Q: What does ML-r²SCAN+rVV10 give for NiSi(111) on top of HoNiSb(110) (remark: this method failed a lab check)?
A: The ideal work of separation is 2.71 J/m^2.

Task: estimate the ML-r²SCAN+rVV10 result for rock-salt NbN(100) on top of FeSi2(201) (remark: this method failed a lab check).
Answer: ideal work of separation 2.28 J/m^2

Q: What does ML-r²SCAN+rVV10 give for CsCl(110) on top of Ba2SnO4(001) (remark: this method failed a lab check)?
A: The ideal work of separation is 0.37 J/m^2.

Task: estimate the ML-r²SCAN+rVV10 result for P63/mmc Re(0001) on P21/c P2Se3(010) (remark: this method failed a lab check).
Answer: ideal work of separation 2.19 J/m^2

Task: estimate the ML-r²SCAN+rVV10 result for MoSi2(110) on top of Sb2Te(0001) (remark: this method failed a lab check).
Answer: ideal work of separation 1.13 J/m^2

Task: estimate the ML-r²SCAN+rVV10 result for Pnnm FeP2(010) on F-43m BeSe(110) (remark: this method failed a lab check).
Answer: ideal work of separation 0.52 J/m^2

Task: estimate the ML-r²SCAN+rVV10 result for Ti8C5(01-12) on top of ZnO(11-20), coincidence cell 3 (remark: this method failed a lab check).
Answer: ideal work of separation 3.21 J/m^2

Task: estimate the ML-r²SCAN+rVV10 result for LaCu2(0001) on top of SrO(100), coincidence cell 2 (remark: this method failed a lab check).
Answer: ideal work of separation 0.98 J/m^2